{"compound": "tetragonal Zr2CuAl5", "space_group": "I4/mmm", "method": "ML-r²SCAN", "daylight through a 10 nm film [%]": 20.0}
{"compound": "tetragonal ordered LaAl1.5Ga0.5Rh", "space_group": "P4/mmm", "method": "ML-r²SCAN", "daylight through a 10 nm film [%]": 25.7}
{"compound": "tetragonal MnPt6Zn", "space_group": "P4/mmm", "method": "ML-r²SCAN", "daylight through a 10 nm film [%]": 16.8}
{"compound": "tetragonal TiVMo2", "space_group": "P4/mmm", "method": "ML-r²SCAN", "daylight through a 10 nm film [%]": 16.6}
{"compound": "rhombohedral MgSc6In2Ga4Ru9", "space_group": "R-3m", "method": "ML-r²SCAN", "daylight through a 10 nm film [%]": 26.7}
{"compound": "La3Si2GeRh18Se9", "space_group": "I4/mmm", "method": "ML-r²SCAN", "daylight through a 10 nm film [%]": 22.3}
{"compound": "Y21Zr3GaCo24Cu6", "space_group": "R3m", "method": "ML-r²SCAN", "daylight through a 10 nm film [%]": 22.2}
{"compound": "monoclinic Ag7Se5", "space_group": "C2/m", "method": "ML-r²SCAN", "daylight through a 10 nm film [%]": 51.9}
{"compound": "tetragonal Y2CuPbC", "space_group": "P4/mmm", "method": "ML-r²SCAN", "daylight through a 10 nm film [%]": 29.7}
{"compound": "cubic LaPdIn5", "space_group": "Pa-3", "method": "ML-r²SCAN", "daylight through a 10 nm film [%]": 19.0}
{"compound": "orthorhombic Sc3BrSe2", "space_group": "Immm", "method": "ML-r2SCAN+rVV10", "daylight through a 10 nm film [%]": 66.8}
{"compound": "ZrRu6In5", "space_group": "Immm", "method": "ML-r²SCAN", "daylight through a 10 nm film [%]": 27.2}
{"compound": "orthorhombic Er2AlSi2Ni6B", "space_group": "Amm2", "method": "ML-r²SCAN", "daylight through a 10 nm film [%]": 29.2}
{"compound": "monoclinic CeMg3Pd", "space_group": "P21/m", "method": "ML-r²SCAN", "daylight through a 10 nm film [%]": 28.6}
{"compound": "monoclinic InGa2Ge3", "space_group": "Cm", "method": "ML-r²SCAN", "daylight through a 10 nm film [%]": 17.2}
{"compound": "orthorhombic SrLaZnBi3", "space_group": "Pmm2", "method": "ML-r2SCAN+rVV10", "daylight through a 10 nm film [%]": 26.3}
{"compound": "orthorhombic Y2Ti5Bi4", "space_group": "Fmmm", "method": "ML-r²SCAN", "daylight through a 10 nm film [%]": 26.4}
{"compound": "Mn3Ga", "space_group": "I4/mmm", "method": "ML-r²SCAN", "daylight through a 10 nm film [%]": 26.1}
{"compound": "orthorhombic Ca5Y6Mg2Mn16Ga6", "space_group": "Pmm2", "method": "ML-r²SCAN", "daylight through a 10 nm film [%]": 30.5}
{"compound": "tetragonal Zr2ScRu5B2", "space_group": "P4/mbm", "method": "ML-r²SCAN", "daylight through a 10 nm film [%]": 21.4}
{"compound": "hexagonal YPdPtIn", "space_group": "P-6m2", "method": "ML-r²SCAN", "daylight through a 10 nm film [%]": 43.3}
{"compound": "WCo5Ga4", "space_group": "P4/mmm", "method": "ML-r²SCAN", "daylight through a 10 nm film [%]": 26.5}
{"compound": "monoclinic Ca3Pd4Sn2", "space_group": "C2/m", "method": "ML-r²SCAN", "daylight through a 10 nm film [%]": 44.8}
{"compound": "orthorhombic TiNb6Ir", "space_group": "Cmmm", "method": "ML-r²SCAN", "daylight through a 10 nm film [%]": 16.8}